Machine-learning estimates for known or invented materials (not simulated directly).

[ML-r2SCAN] amorphous SiO2/HfO2 with an oxide layer of 75% Mo and 25% Be (remark: a learned potential made the glass; this method failed a lab check; the HfO2 is largely crystalline): threshold voltage shift ΔVth = -0.121 V
[ML-r2SCAN] amorphous SiO2/HfO2 with an oxide layer of 50% P and 50% Ti, at 3.6×10¹⁴ cations/cm² (remark: a learned potential made the glass; this method failed a lab check; the HfO2 is largely crystalline): threshold voltage shift ΔVth = -0.310 V
[ML-r2SCAN] amorphous SiO₂/HfO₂ stack with an oxide layer whose cations are 75% phosphorus and 25% molybdenum (remark: a learned potential made the glass; this method failed a lab check; the HfO2 is largely crystalline): threshold voltage shift ΔVth = -0.457 V
[ML-r2SCAN] amorphous SiO₂/HfO₂ stack with an oxide layer whose cations are 75% radium and 25% dysprosium (remark: a learned potential made the glass; this method failed a lab check; the HfO2 is largely crystalline): threshold voltage shift ΔVth = -0.944 V
[ML-r2SCAN] amorphous SiO2/HfO2 with an oxide layer of 50% Ge and 50% Mo (remark: a learned potential made the glass; this method failed a lab check; the HfO2 is largely crystalline): threshold voltage shift ΔVth = -0.189 V
[ML-r2SCAN] a-SiO₂/a-HfO₂ (oxide layer: 50% Ce + 50% Gd, 10.9×10¹⁴ cations/cm²) (remark: a learned potential made the glass; this method failed a lab check; the HfO2 is largely crystalline): threshold voltage shift ΔVth = -0.475 V
[ML-r2SCAN] amorphous SiO2/HfO2 with an oxide layer of 50% Yb and 50% In, at 3.6×10¹⁴ cations/cm² (remark: a learned potential made the glass; this method failed a lab check; the HfO2 is largely crystalline): threshold voltage shift ΔVth = -0.180 V
[ML-r2SCAN] amorphous SiO₂/HfO₂ stack with an oxide layer whose cations are 75% aluminum and 25% cesium (remark: a learned potential made the glass; this method failed a lab check; the HfO2 is largely crystalline): threshold voltage shift ΔVth = -0.529 V
[ML-r2SCAN] amorphous SiO₂/HfO₂ stack with an oxide layer whose cations are 50% silver and 50% germanium (remark: a learned potential made the glass; this method failed a lab check; the HfO2 is largely crystalline): threshold voltage shift ΔVth = -0.710 V
[ML-r2SCAN] amorphous SiO2/HfO2 with an oxide layer of 75% In and 25% Y (remark: a learned potential made the glass; this method failed a lab check; the HfO2 is largely crystalline): threshold voltage shift ΔVth = -0.210 V
[ML-r2SCAN] amorphous SiO₂/HfO₂ stack with an oxide layer whose cations are 75% magnesium and 25% ytterbium (remark: a learned potential made the glass; this method failed a lab check; the HfO2 is largely crystalline): threshold voltage shift ΔVth = -0.333 V
[ML-r2SCAN] amorphous SiO₂/HfO₂ stack with an oxide layer whose cations are 75% strontium and 25% bismuth (remark: a learned potential made the glass; this method failed a lab check; the HfO2 is largely crystalline): threshold voltage shift ΔVth = -1.141 V
[ML-r2SCAN] amorphous SiO₂/HfO₂ stack with an oxide layer whose cations are 75% gallium and 25% calcium (remark: a learned potential made the glass; this method failed a lab check; the HfO2 is largely crystalline): threshold voltage shift ΔVth = -0.215 V
[ML-r2SCAN] amorphous SiO2/HfO2 with an oxide layer of 50% Nd and 50% Y, at 3.6×10¹⁴ cations/cm² (remark: a learned potential made the glass; this method failed a lab check; the HfO2 is largely crystalline): threshold voltage shift ΔVth = -0.505 V
[ML-r2SCAN] amorphous SiO2/HfO2 with an oxide layer of 50% Dy and 50% Y (remark: a learned potential made the glass; this method failed a lab check; the HfO2 is largely crystalline): threshold voltage shift ΔVth = -0.390 V
[ML-r2SCAN] amorphous SiO₂/HfO₂ stack with an oxide layer whose cations are 50% calcium and 50% lanthanum (remark: a learned potential made the glass; this method failed a lab check; the HfO2 is largely crystalline): threshold voltage shift ΔVth = -0.789 V
[ML-r2SCAN] a-SiO₂/a-HfO₂ (oxide layer: 50% Sm + 50% In, 3.6×10¹⁴ cations/cm²) (remark: a learned potential made the glass; this method failed a lab check; the HfO2 is largely crystalline): threshold voltage shift ΔVth = -0.322 V
[ML-r2SCAN] amorphous SiO₂/HfO₂ stack with an oxide layer whose cations are 75% cesium and 25% molybdenum (remark: a learned potential made the glass; this method failed a lab check; the HfO2 is largely crystalline): threshold voltage shift ΔVth = -1.741 V
[ML-r2SCAN] amorphous SiO₂/HfO₂ stack with an oxide layer whose cations are 75% cesium and 25% titanium (remark: a learned potential made the glass; this method failed a lab check; the HfO2 is largely crystalline): threshold voltage shift ΔVth = -1.722 V
[ML-r2SCAN] amorphous SiO₂/HfO₂ stack with an oxide layer whose cations are 50% holmium and 50% tungsten (remark: a learned potential made the glass; this method failed a lab check; the HfO2 is largely crystalline): threshold voltage shift ΔVth = -0.187 V
[ML-r2SCAN] amorphous SiO₂/HfO₂ stack with an oxide layer whose cations are 50% boron and 50% tantalum (remark: a learned potential made the glass; this method failed a lab check; the HfO2 is largely crystalline): threshold voltage shift ΔVth = -0.218 V
[ML-r2SCAN] amorphous SiO₂/HfO₂ stack with an oxide layer whose cations are 50% boron and 50% beryllium (remark: a learned potential made the glass; this method failed a lab check; the HfO2 is largely crystalline): threshold voltage shift ΔVth = 0.005 V
[ML-r2SCAN] amorphous SiO₂/HfO₂ stack with an oxide layer whose cations are 75% beryllium and 25% neodymium (remark: a learned potential made the glass; this method failed a lab check; the HfO2 is largely crystalline): threshold voltage shift ΔVth = -0.143 V
[ML-r2SCAN] a-SiO₂/a-HfO₂ interface with NbO_x interlayer (remark: a learned potential made the glass; this method failed a lab check; the HfO2 is largely crystalline): threshold voltage shift ΔVth = -0.238 V
[ML-r2SCAN] amorphous SiO₂/HfO₂ stack with an oxide layer whose cations are 50% lutetium and 50% promethium (remark: a learned potential made the glass; this method failed a lab check; the HfO2 is largely crystalline): threshold voltage shift ΔVth = -0.399 V
[ML-r2SCAN] amorphous SiO2/HfO2 with an oxide layer of 75% Sc and 25% In (remark: a learned potential made the glass; this method failed a lab check; the HfO2 is largely crystalline): threshold voltage shift ΔVth = -0.115 V
[ML-r2SCAN] a-SiO₂/a-HfO₂ (oxide layer: 50% Pa + 50% La, 10.9×10¹⁴ cations/cm²) (remark: a learned potential made the glass; this method failed a lab check; the HfO2 is largely crystalline): threshold voltage shift ΔVth = -0.348 V
[ML-r2SCAN] amorphous SiO₂/HfO₂ stack with an oxide layer whose cations are 75% ruthenium and 25% zirconium (remark: a learned potential made the glass; this method failed a lab check; the HfO2 is largely crystalline): threshold voltage shift ΔVth = -0.257 V
[ML-r2SCAN] a-SiO₂/a-HfO₂ interface with BiO_x interlayer (remark: a learned potential made the glass; this method failed a lab check; the HfO2 is largely crystalline): threshold voltage shift ΔVth = -0.719 V
[ML-r2SCAN] amorphous SiO₂/HfO₂ stack with an oxide layer whose cations are 75% silver and 25% strontium (remark: a learned potential made the glass; this method failed a lab check; the HfO2 is largely crystalline): threshold voltage shift ΔVth = -1.058 V
[ML-r2SCAN] amorphous SiO₂/HfO₂ stack with an oxide layer whose cations are 75% tantalum and 25% scandium (remark: a learned potential made the glass; this method failed a lab check; the HfO2 is largely crystalline): threshold voltage shift ΔVth = -0.119 V